Properties predicted by machine learning for materials that may not exist

| compound | method | remark | density [g/cm³] |
|---|---|---|---|
| melt-quenched amorphous 49.3Ta$_2$O$_5$-50.7SiO$_2$ (mol%) | ML-r2SCAN+rVV10 | a learned potential made the glass | 5.72 |
| amorphous Hf76Te24 oxide | ML-r2SCAN+rVV10 | a learned potential made the glass | 8.21 |
| melt-quenched amorphous 50Al$_2$O$_3$-16.7Sc$_2$O$_3$-33.3HfO$_2$ (mol%) | ML-r2SCAN+rVV10 | a learned potential made the glass | 4.87 |
| melt-quenched amorphous Si$_{24}$S$_{55}$Te$_{21}$ | ML-r2SCAN+rVV10 | a learned potential made the glass | 2.83 |
| amorphous Pb61La39 oxide | ML-r2SCAN+rVV10 | a learned potential made the glass | 7.33 |
| melt-quenched amorphous 68ZnO-18GeO$_2$-14WO$_3$ (mol%) | ML-r2SCAN+rVV10 | a learned potential made the glass | 5.67 |
| melt-quenched amorphous As$_{45}$Ge$_{13}$P$_{11}$Te$_{31}$ | ML-r2SCAN+rVV10 | a learned potential made the glass | 4.99 |
| amorphous Ni64Mg36 oxide | ML-r2SCAN+rVV10 | a learned potential made the glass | 4.62 |
| melt-quenched amorphous 57.8ZrO$_2$-26.6GeO$_2$-8.1Ta$_2$O$_5$-7.5Y$_2$O$_3$ (mol%) | ML-r2SCAN+rVV10 | a learned potential made the glass | 5.62 |
| amorphous W50Li47La3 oxide | ML-r2SCAN+rVV10 | a learned potential made the glass | 5.31 |
| melt-quenched amorphous 83ZrO$_2$-14Nb$_2$O$_5$-2.9Bi$_2$O$_3$ (mol%) | ML-r2SCAN+rVV10 | a learned potential made the glass | 5.50 |
| melt-quenched amorphous Bi$_{29}$Ga$_{15}$Se$_{56}$ | ML-r2SCAN+rVV10 | a learned potential made the glass | 5.96 |
| amorphous Si59Ba41 oxynitride with 51% N | ML-r2SCAN+rVV10 | a learned potential made the glass | 4.23 |
| melt-quenched amorphous 63.6GeO$_2$-27.7ZnO-6.2ZrO$_2$-2.6In$_2$O$_3$ (mol%) | ML-r2SCAN+rVV10 | a learned potential made the glass | 4.74 |
| melt-quenched amorphous Fe$_{58}$B$_{30}$Si$_{12}$ | ML-r2SCAN meta-GGA | a learned potential made the glass | 6.64 |
| melt-quenched amorphous As$_{24}$In$_4$Se$_{72}$ | ML-r2SCAN+rVV10 | a learned potential made the glass | 4.48 |
| melt-quenched amorphous 59HfO$_2$-26ZrO$_2$-15SiO$_2$ (mol%) | ML-r2SCAN+rVV10 | a learned potential made the glass | 7.38 |
| amorphous Ta51Sr31Si18 oxide | ML-r2SCAN+rVV10 | a learned potential made the glass | 6.04 |
| melt-quenched amorphous 58.4SnO$_2$-24.2In$_2$O$_3$-17.4GeO$_2$ (mol%) | ML-r2SCAN+rVV10 | a learned potential made the glass | 6.44 |
| melt-quenched amorphous 25.7Y$_2$O$_3$-21.3Al$_2$O$_3$-27.9ZnO-25SiO$_2$ (mol%) | ML-r2SCAN+rVV10 | a learned potential made the glass | 4.20 |
| amorphous Hf79C21 oxide | ML-r2SCAN+rVV10 | a learned potential made the glass | 8.34 |
| amorphous Te75Nb16Bi9 oxide | ML-r2SCAN+rVV10 | a learned potential made the glass | 5.70 |
| a-Ni$_{49}$Ir$_{26}$Al$_{11}$P$_{14}$ | ML-r2SCAN meta-GGA | a learned potential made the glass | 11.72 |
| melt-quenched amorphous Sb$_{31}$Se$_{48}$Te$_{21}$ | ML-r2SCAN+rVV10 | a learned potential made the glass | 5.37 |
| melt-quenched amorphous 60.1SiO$_2$-23.1Al$_2$O$_3$-16.8K$_2$O (mol%) | ML-r2SCAN+rVV10 | a learned potential made the glass | 2.31 |
| melt-quenched amorphous 57.3SnO$_2$-34.6ZnO-8.1In$_2$O$_3$ (mol%) | ML-r2SCAN+rVV10 | a learned potential made the glass | 6.43 |
| melt-quenched amorphous 39ZrO$_2$-25HfO$_2$-20SiO$_2$-16SrO (mol%) | ML-r2SCAN+rVV10 | a learned potential made the glass | 5.61 |
| melt-quenched amorphous Mo$_{85}$N$_{15}$ | ML-r2SCAN meta-GGA | a learned potential made the glass | 9.58 |
| amorphous Zr61La15Al14Ti10 oxide | ML-r2SCAN+rVV10 | a learned potential made the glass | 5.24 |
| melt-quenched amorphous 73.7HfO$_2$-21.1TeO$_2$-5.3Sc$_2$O$_3$ (mol%) | ML-r2SCAN+rVV10 | a learned potential made the glass | 7.99 |
| melt-quenched amorphous Sb$_{24}$Ti$_{42}$S$_{34}$ | ML-r2SCAN+rVV10 | a learned potential made the glass | 4.69 |
| a-Ni$_{66}$Al$_{23}$B$_{11}$ | ML-r2SCAN meta-GGA | a learned potential made the glass | 7.16 |